orthorhombic MgCo₂Zn₅ (Pbam, No. 55) / ML-r2SCAN meta-GGA / plasma frequency 3.25 eV